Q: What does ML-r2SCAN+rVV10 give for Cs₄H₈KRb₃ (R3̄m, no. 166)?
A: The electron band mass is 0.50 m₀.

Task: estimate the ML-r2SCAN+rVV10 with HSE06 band edges result for the Se_Sr defect in CaSeSrTe (P6₃mc, no. 186) (remark: further charges may be stable).
Answer: acceptor ionization energy (0/-1) 1.37 eV

Q: What does ML-r2SCAN+rVV10 give for C₁₄H₁₄O₂ (P1̄, no. 2)?
A: The hole effective mass mp* is 6.3 m₀.

Task: estimate the ML-r2SCAN result for Si₃₂Se₃₁Ge₂₈Sb₉ glass (remark: a learned potential made the glass).
Answer: static dielectric constant ε0 15.5

Q: What does ML-HSE06 give for Zr4Ni2S (C2/m)?
A: The estimated bandgap energy is 0.00 eV.

Task: estimate the ML-r2SCAN result for amorphous SiO2/HfO2 with an oxide layer of 50% Gd and 50% Sm, at 3.6×10¹⁴ cations/cm² (remark: a learned potential made the glass; this method failed a lab check; the HfO2 is largely crystalline).
Answer: threshold-voltage change (ΔVTH) -0.475 V

Q: What does ML-HSE06 give for BiCo₃NiSi₃ (Pm, no. 6)?
A: The estimated bandgap energy is 0.00 eV.

Q: What does ML-r2SCAN give for Ag₄Cr₂F₁₆Ge₃ (P1̄, no. 2)?
A: The formation energy from the elements is -2.09 eV/atom.

Task: estimate the ML-r2SCAN result for the (13-1) surface of Ba8Ca3La3Ge8 (Cc).
Answer: surface formation energy 0.61 J m-2

Q: What does ML-PBEsol give for the (001) surface of Au₃C₃La (P2/m, no. 10)?
A: The surface formation energy is 0.61 J m-2.

Q: What does ML-r2SCAN+rVV10 give for the (313̄) surface of BiCuSe₃ (C2/m, no. 12)?
A: The surface formation energy is 0.35 J m-2.

Task: estimate the ML-r2SCAN result for Al₂FeGaO₆ (R3, no. 146).
Answer: electronic contribution to the dielectric constant from r2SCAN 4.30

Task: estimate the ML-r2SCAN result for the (110) surface of AlAsSe₂Zn₂ (Imm2, no. 44) (from the bulk band edges).
Answer: IP 5.69 eV

Task: estimate the ML-r2SCAN+rVV10 result for a HfN(100) contact to SnS₂ monolayer.
Answer: work of adhesion W_adh for rigid separation 3.77 J m-2

Task: estimate the ML-r2SCAN+rVV10 result for amorphous Y64Zr23Ta13 oxide (remark: a learned potential made the glass).
Answer: formation energy -3.72 eV/atom

Q: What does ML-HSE06 give for K4BN2Cl (Pmm2)?
A: The estimated bandgap energy is 2.22 eV.

Q: What does ML-r2SCAN give for amorphous Si67Y33 oxynitride with 77% N (remark: a learned potential made the glass)?
A: The static dielectric constant ε0 is 12.9.

Q: What does ML-GW (G₀W₀@HSE06) give for Hg₂InO₈Sc₃ (Fd3̄m, no. 227)?
A: The estimated bandgap energy is 3.10 eV.

Task: estimate the ML-HSE06 result for C₅H₆N₂OPt (P2₁/c, no. 14).
Answer: estimated bandgap energy 3.08 eV

Task: estimate the ML-r2SCAN with HSE06 band edges result for the Znᵢ defect in O₇S₃Si₂Y₄ (I4₁/amd, no. 141) (at the allowed chemical potentials that minimize its formation energy) (remark: further charges may be stable).
Answer: formation energy (EF = Eg/2) 2.78 eV

Task: estimate the ML-r2SCAN result for Hf₄IrPt₃ (Pmm2, no. 25).
Answer: unscreened plasma frequency 3.83 eV

Task: estimate the ML-r2SCAN result for amorphous Si45Al41Y14 oxide (remark: a learned potential made the glass).
Answer: formation energy -3.12 eV/atom

Task: estimate the ML-r2SCAN result for the (110) surface of B₁₂Ce (Fm3̄m, no. 225).
Answer: E_vac − EF 3.75 eV

Task: estimate the ML-r2SCAN result for Mn₂Pu (R3̄m, no. 166).
Answer: unscreened plasma frequency 2.25 eV

Task: estimate the ML-r2SCAN+rVV10 with HSE06 band edges result for P63/mmc MgMoN2(10-12) on Pna21 BeSiN2(100).
Answer: valence-band edge of MgMoN₂ above that of BeSiN₂ 2.94 eV

Q: What does ML-r2SCAN+rVV10 with HSE06 band edges give for rhombohedral KTbS₂(0001) grown on cubic SrTiO₃(100) (remark: 4f levels left out)?
A: The valence-band edge of KTbS₂ above that of SrTiO₃ is 2.68 eV.

Task: estimate the ML-r2SCAN result for the (010) surface of NTi₂Zr (C2/m, no. 12).
Answer: surface formation energy 2.06 J m-2

Task: estimate the ML-r2SCAN result for CrO₆Zn₃ (C2/m, no. 12).
Answer: hole effective mass mp* 1.61 m₀

Q: What does ML-r2SCAN+rVV10 give for the (10-12) surface of CeNP (P63/mmc)?
A: The E_vac − EF is 3.58 eV.

Task: estimate the ML-r2SCAN+rVV10 result for SiO₂-SnO₂-B₂O₃ glass (29.5 mol% SnO₂ and 13.6 mol% B₂O₃, balance SiO₂) (remark: a learned potential made the glass).
Answer: formation energy -2.48 eV/atom

Task: estimate the ML-r2SCAN result for AsCaPt (P6₃/mmc, no. 194) (remark: without LO-TO splitting).
Answer: highest phonon wavenumber at q = 0 (without LO–TO splitting) 242 cm⁻¹

Task: estimate the ML-r2SCAN result for Ca₅Ga₅La₃Nd₂O₂₀ (Cmmm, no. 65).
Answer: hole effective mass mp* 1.80 m₀